# Output of a DFT surrogate for possibly hypothetical materials

ML-HSE06 with spin–orbit coupling predicts that the interface of ZnO with Al₀.₁₂₅Ga₀.₈₇₅N, pseudomorphic on ZnO(0001) (remark: this method failed a lab check) has a hole barrier from ZnO into Al₀.₁₂₅Ga₀.₈₇₅N of 0.10 eV.
ML-HSE06 with spin–orbit coupling gives the interface of In₀.₀₆₂₅Al₀.₉₃₇₅As with Al₀.₈₇₅Ga₀.₁₂₅As₀.₈₇₅P₀.₁₂₅, pseudomorphic on GaAs(001) (remark: this method failed a lab check) a hole barrier from In₀.₀₆₂₅Al₀.₉₃₇₅As into Al₀.₈₇₅Ga₀.₁₂₅As₀.₈₇₅P₀.₁₂₅ of 0.05 eV.
ML-HSE06 with spin–orbit coupling gives the interface of GaAs with GaAs₀.₉₃₇₅Sb₀.₀₆₂₅, pseudomorphic on InAs(001) (remark: this method failed a lab check) a hole barrier from GaAs into GaAs₀.₉₃₇₅Sb₀.₀₆₂₅ of -0.04 eV.
ML-HSE06 with spin–orbit coupling gives the interface of Si₀.₂₅Ge₀.₆₅₆₂₅Sn₀.₀₉₃₇₅ with GaAs₀.₇₅P₀.₂₅, pseudomorphic on GaAs(001) (remark: this method failed a lab check) a hole barrier from Si₀.₂₅Ge₀.₆₅₆₂₅Sn₀.₀₉₃₇₅ into GaAs₀.₇₅P₀.₂₅ of 0.62 eV.
ML-HSE06 with spin–orbit coupling predicts that the interface of Si₀.₁₂₅Ge₀.₈₇₅ with AlAs₀.₅P₀.₅, pseudomorphic on ZnS₀.₅Se₀.₅(110) (remark: this method failed a lab check) has a hole barrier from Si₀.₁₂₅Ge₀.₈₇₅ into AlAs₀.₅P₀.₅ of 1.49 eV.
ML-HSE06 with spin–orbit coupling gives In0.625Al0.0625Ga0.3125As/In0.875Ga0.125As0.75P0.25 on GaP0.6875Sb0.3125(001) (remark: this method failed a lab check) a hole barrier from In₀.₆₂₅Al₀.₀₆₂₅Ga₀.₃₁₂₅As into In₀.₈₇₅Ga₀.₁₂₅As₀.₇₅P₀.₂₅ of 0.03 eV.
ML-HSE06 with spin–orbit coupling gives the interface of InP with In₀.₃₇₅Ga₀.₆₂₅As, pseudomorphic on InAs(001) (remark: this method failed a lab check) a hole barrier from InP into In₀.₃₇₅Ga₀.₆₂₅As of -0.46 eV.
ML-HSE06 with spin–orbit coupling gives the interface of In₀.₅Al₀.₄₃₇₅Ga₀.₀₆₂₅As with Al₀.₈₁₂₅Ga₀.₁₈₇₅Sb, pseudomorphic on GaSb(001) (remark: this method failed a lab check) a hole barrier from In₀.₅Al₀.₄₃₇₅Ga₀.₀₆₂₅As into Al₀.₈₁₂₅Ga₀.₁₈₇₅Sb of -0.35 eV.
ML-HSE06 with spin–orbit coupling gives the interface of InP with Al₀.₅Ga₀.₅As₀.₅₆₂₅Sb₀.₄₃₇₅, pseudomorphic on GaAs(001) (remark: this method failed a lab check) a hole barrier from InP into Al₀.₅Ga₀.₅As₀.₅₆₂₅Sb₀.₄₃₇₅ of -0.67 eV.
ML-HSE06 with spin–orbit coupling predicts that the interface of In₀.₈₁₂₅Al₀.₁₈₇₅P with InAs, pseudomorphic on Ge(110) (remark: this method failed a lab check) has a hole barrier from In₀.₈₁₂₅Al₀.₁₈₇₅P into InAs of -0.81 eV.
ML-HSE06 with spin–orbit coupling predicts that the interface of Si₀.₅Ge₀.₅ with Si₀.₆₅₆₂₅Ge₀.₃₄₃₇₅, pseudomorphic on Si(001) (remark: this method failed a lab check) has a hole barrier from Si₀.₅Ge₀.₅ into Si₀.₆₅₆₂₅Ge₀.₃₄₃₇₅ of 0.16 eV.
ML-HSE06 with spin–orbit coupling gives the interface of Al₀.₆₂₅Ga₀.₃₇₅As₀.₈₇₅P₀.₁₂₅ with Al₀.₁₈₇₅Ga₀.₈₁₂₅As, pseudomorphic on GaAs(001) (remark: this method failed a lab check) a hole barrier from Al₀.₆₂₅Ga₀.₃₇₅As₀.₈₇₅P₀.₁₂₅ into Al₀.₁₈₇₅Ga₀.₈₁₂₅As of -0.30 eV.
ML-HSE06 with spin–orbit coupling gives the interface of In₀.₁₂₅Ga₀.₈₇₅As with Al₀.₃₁₂₅Ga₀.₆₈₇₅P₀.₆₈₇₅Sb₀.₃₁₂₅, pseudomorphic on GaAs(001) (remark: this method failed a lab check) a hole barrier from In₀.₁₂₅Ga₀.₈₇₅As into Al₀.₃₁₂₅Ga₀.₆₈₇₅P₀.₆₈₇₅Sb₀.₃₁₂₅ of 0.01 eV.
ML-HSE06 with spin–orbit coupling gives Si0.0625Ge0.9375/Al0.4375Ga0.5625As0.375P0.625 on Ge(110) (remark: this method failed a lab check) a hole barrier from Si₀.₀₆₂₅Ge₀.₉₃₇₅ into Al₀.₄₃₇₅Ga₀.₅₆₂₅As₀.₃₇₅P₀.₆₂₅ of 1.05 eV.
ML-HSE06 with spin–orbit coupling predicts that the interface of Si₀.₀₉₃₇₅Ge₀.₉₀₆₂₅ with Si₀.₄₆₈₇₅Ge₀.₅₃₁₂₅, pseudomorphic on Si₀.₈₇₅Sn₀.₁₂₅(001) (remark: this method failed a lab check) has a hole barrier from Si₀.₀₉₃₇₅Ge₀.₉₀₆₂₅ into Si₀.₄₆₈₇₅Ge₀.₅₃₁₂₅ of 0.37 eV.
ML-HSE06 with spin–orbit coupling gives AlAs0.4375P0.5625/In0.5625Al0.4375P on GaAs(001) (remark: this method failed a lab check) a hole barrier from AlAs₀.₄₃₇₅P₀.₅₆₂₅ into In₀.₅₆₂₅Al₀.₄₃₇₅P of -0.03 eV.
ML-HSE06 with spin–orbit coupling gives the interface of Al₀.₃₁₂₅Ga₀.₆₈₇₅Sb with InAs₀.₉₃₇₅P₀.₀₆₂₅, pseudomorphic on GaSb(110) (remark: this method failed a lab check) a hole barrier from Al₀.₃₁₂₅Ga₀.₆₈₇₅Sb into InAs₀.₉₃₇₅P₀.₀₆₂₅ of 0.51 eV.
ML-HSE06 with spin–orbit coupling predicts that the interface of GaAs with Hg₀.₅Zn₀.₅S₀.₆₈₇₅Se₀.₃₁₂₅, pseudomorphic on InAs(001) (remark: this method failed a lab check) has a hole barrier from GaAs into Hg₀.₅Zn₀.₅S₀.₆₈₇₅Se₀.₃₁₂₅ of 0.75 eV.
ML-HSE06 with spin–orbit coupling gives the interface of CdS with In₀.₅₆₂₅Ga₀.₄₃₇₅As, pseudomorphic on InP(110) (remark: this method failed a lab check) a hole barrier from CdS into In₀.₅₆₂₅Ga₀.₄₃₇₅As of -1.42 eV.
ML-HSE06 with spin–orbit coupling gives the interface of AlP₀.₆₂₅Sb₀.₃₇₅ with In₀.₈₇₅Ga₀.₁₂₅As, pseudomorphic on Si₀.₂₅Ge₀.₇₅(001) (remark: this method failed a lab check) a hole barrier from AlP₀.₆₂₅Sb₀.₃₇₅ into In₀.₈₇₅Ga₀.₁₂₅As of -0.33 eV.
ML-HSE06 with spin–orbit coupling gives the interface of In₀.₅Ga₀.₅P with AlAs, pseudomorphic on Ge(110) (remark: this method failed a lab check) a hole barrier from In₀.₅Ga₀.₅P into AlAs of 0.09 eV.
ML-HSE06 with spin–orbit coupling gives the interface of GaSb with In₀.₅₆₂₅Ga₀.₄₃₇₅Sb, pseudomorphic on AlSb(001) (remark: this method failed a lab check) a hole barrier from GaSb into In₀.₅₆₂₅Ga₀.₄₃₇₅Sb of -0.12 eV.
ML-HSE06 with spin–orbit coupling gives GaAs/Al0.8125Ga0.1875As0.8125P0.1875 on GaAs(001) (remark: this method failed a lab check) a hole barrier from GaAs into Al₀.₈₁₂₅Ga₀.₁₈₇₅As₀.₈₁₂₅P₀.₁₈₇₅ of 0.55 eV.
ML-HSE06 with spin–orbit coupling gives CdSe0.0625Te0.9375/Cd0.75Mg0.25Te on CdTe(001) (remark: this method failed a lab check) a hole barrier from CdSe₀.₀₆₂₅Te₀.₉₃₇₅ into Cd₀.₇₅Mg₀.₂₅Te of 0.14 eV.
ML-HSE06 with spin–orbit coupling gives Ge0.875Sn0.125/Si0.40625Ge0.59375 on Si0.25Ge0.75(001) (remark: this method failed a lab check) a hole barrier from Ge₀.₈₇₅Sn₀.₁₂₅ into Si₀.₄₀₆₂₅Ge₀.₅₉₃₇₅ of 0.62 eV.
ML-HSE06 with spin–orbit coupling gives the interface of In₀.₅Ga₀.₅As with AlAs, pseudomorphic on In₀.₅₆₂₅Al₀.₄₃₇₅P(001) (remark: this method failed a lab check) a hole barrier from In₀.₅Ga₀.₅As into AlAs of 0.70 eV.
ML-HSE06 with spin–orbit coupling gives the interface of In₀.₅Al₀.₁₂₅Ga₀.₃₇₅As with Cd₀.₁₈₇₅Mg₀.₈₁₂₅S₀.₂₅Se₀.₇₅, pseudomorphic on GaSb(001) (remark: this method failed a lab check) a hole barrier from In₀.₅Al₀.₁₂₅Ga₀.₃₇₅As into Cd₀.₁₈₇₅Mg₀.₈₁₂₅S₀.₂₅Se₀.₇₅ of 1.57 eV.
ML-HSE06 with spin–orbit coupling predicts that Ge/In0.4375Al0.1875Ga0.375As on GaP(001) (remark: this method failed a lab check) has a hole barrier from Ge into In₀.₄₃₇₅Al₀.₁₈₇₅Ga₀.₃₇₅As of 0.57 eV.
ML-HSE06 with spin–orbit coupling gives the interface of In₀.₈₁₂₅Ga₀.₁₈₇₅As with In₀.₈₇₅Ga₀.₁₂₅As₀.₅₆₂₅P₀.₄₃₇₅, pseudomorphic on InP(001) (remark: this method failed a lab check) a hole barrier from In₀.₈₁₂₅Ga₀.₁₈₇₅As into In₀.₈₇₅Ga₀.₁₂₅As₀.₅₆₂₅P₀.₄₃₇₅ of 0.22 eV.
ML-HSE06 with spin–orbit coupling predicts that the interface of InSb with In₀.₂₅Al₀.₇₅As₀.₂₅Sb₀.₇₅, pseudomorphic on In₀.₁₂₅Al₀.₈₇₅Sb(001) (remark: this method failed a lab check) has a hole barrier from InSb into In₀.₂₅Al₀.₇₅As₀.₂₅Sb₀.₇₅ of 0.61 eV.
ML-HSE06 with spin–orbit coupling gives GaAs/InAs0.375P0.625 on InP(001) (remark: this method failed a lab check) a hole barrier from GaAs into InAs₀.₃₇₅P₀.₆₂₅ of 0.35 eV.
ML-HSE06 with spin–orbit coupling predicts that MgSe/GaSb on GaAs(001) (remark: this method failed a lab check) has a hole barrier from MgSe into GaSb of -2.49 eV.